Estimated by a model fitted to DFT

We ran ML-estimated HSE06 on the nearest-neighbour pair of a single H interstitial and a single Fe atom replacing Al in w-AlN (remark: shallow levels aren't counted) and found that its -1/-2 ionization level above the VBM is 4.19 eV.

We ran ML-HSE06 on Ga substituting for In and Sc substituting for In on neighbouring sites in cubic In2O3 (remark: shallow levels aren't counted) and found that its position of the +1/0 level above the VBM is 0.52 eV.

When the Cu_i defect with the Cd-on-Ga substitution as its nearest neighbour in wurtzite GaN (space group P63mc) is calculated with estimated HSE06 (remark: shallow levels aren't counted), the +1/0 level, VBM-referenced is 1.15 eV.

We ran estimated HSE06 on the C_O-V_Zn pair in zincite (ZnO) (remark: shallow levels aren't counted) and found that its +5/+4 charge-state transition energy above the VBM is 0.19 eV.

We ran ML-predicted HSE06 on a complex of Al replacing a Sc atom and a Be_i interstitial in bixbyite Sc2O3 (remark: shallow levels aren't counted) and found that its (+2/0) level measured from the valence band maximum is 4.67 eV.

We ran surrogate HSE06 on the V_O-Na_i pair in monoclinic HfO2 (space group P21/c) (remark: shallow levels aren't counted) and found that its transition level above valence band (+1/0) is 4.79 eV.

When interstitial O next to the O_i defect in Si2N2O (space group Cmc21) is calculated with ML-predicted HSE06 (remark: shallow levels aren't counted), the energy of the -2/-4 transition above the valence band top is 4.17 eV.

We ran estimated HSE06 on Li substituting for Zr with one N atom in place of a host O atom as its nearest neighbour in m-ZrO2 (remark: shallow levels aren't counted) and found that its location of ε(+2/+1) above the valence band edge is 1.68 eV.

When Re on Mo's site next to interstitial Cu in molybdenite (MoS2) (space group P63/mmc) is calculated with ML-predicted HSE06 (remark: shallow levels aren't counted), the +2/+1 charge-state transition energy above the VBM is 0.51 eV.

We ran ML-predicted HSE06 on La replacing an Y atom paired with substitutional Mg on the Y sublattice in cubic Y2O3 (space group Ia-3) (remark: shallow levels aren't counted) and found that its location of ε(0/-1) above the valence band edge is 0.99 eV.

When the Cu_i-N_i complex in tetragonal GeO2 is calculated with ML-estimated HSE06 (remark: shallow levels aren't counted), the thermodynamic charge transition level (+3/+2) from the valence band is 0.82 eV.

We ran ML-HSE06 on one Ag atom in place of a host La atom and the H interstitial on neighbouring sites in hexagonal La2O3 (remark: shallow levels aren't counted) and found that its ε(0/-1) referenced to the valence band edge is 1.1 eV.

We ran ML-predicted HSE06 on the 1NN complex of Re at a site normally held by Si with interstitial F in silicon (remark: shallow levels aren't counted) and found that its thermodynamic charge transition level (+1/0) from the valence band is 0.71 eV.

We ran estimated HSE06 on O replacing a Hf atom paired with P at a Zr site in Hf0.5Zr0.5O2 in hafnia's polar orthorhombic form, with Hf and Zr in alternate (001) planes (remark: shallow levels aren't counted) and found that its transition level above valence band (-1/-3) is 4.09 eV.

When the first-neighbour pair formed by a vacancy on the Al sublattice and an interstitial K atom in alpha-Al2O3 (space group R-3c) is calculated with estimated HSE06 (remark: shallow levels aren't counted), the transition level above valence band (0/-1) is 1.49 eV.

When the nearest-neighbour configuration of As on the S sublattice and C on the S sublattice in zinc-blende ZnS is calculated with ML-HSE06 (remark: shallow levels aren't counted), the transition level above valence band (+2/+1) is 0.08 eV.

We ran estimated HSE06 on Be on Si's site next to interstitial N in 4H-SiC (remark: shallow levels aren't counted) and found that its transition level above valence band (0/-1) is 1.41 eV.

We ran ML-HSE06 on an extra N atom between lattice sites directly beside a single O interstitial in quartz (SiO2) (space group P3221) (remark: shallow levels aren't counted) and found that its 0/-1 charge-state transition energy above the VBM is 4.05 eV.

We ran surrogate HSE06 on C on Si's site next to vanadium (V, which isn't a vacancy) on Ge's site in zinc-blende SiGe (space group F-43m) (an ordered alloy) (remark: shallow levels aren't counted) and found that its transition level ε(+/−) measured from the VBM is 0.37 eV.

We ran surrogate HSE06 on a nearest-neighbor pair of substitutional N on the Se sublattice and Li replacing a W atom in bulk 2H-WSe2 (remark: shallow levels aren't counted) and found that its (0/-1) level measured from the valence band maximum is 0.49 eV.

When the Cd_Be-Na_Be pair in wurtzite BeO (space group P63mc) is calculated with ML-estimated HSE06 (remark: shallow levels aren't counted), the ε(-1/-3) referenced to the valence band edge is 8.92 eV.

When Li occupying one Ga site next to a single Be atom replacing Ga in zinc-blende GaAs is calculated with ML-estimated HSE06 (remark: shallow levels aren't counted), the location of ε(-2/-3) above the valence band edge is 0.72 eV.

When Na on Ga's site next to interstitial Ga in β-Ga2O3 (space group C2/m) is calculated with ML-estimated HSE06 (remark: shallow levels aren't counted), the +3/+2 level, VBM-referenced is 0.16 eV.

We ran surrogate HSE06 on the first-neighbour pair formed by one Y atom in place of a host Ti atom and In on the Ti sublattice in anatase TiO2 (remark: shallow levels aren't counted) and found that its +1/0 ionization level above the VBM is 0.77 eV.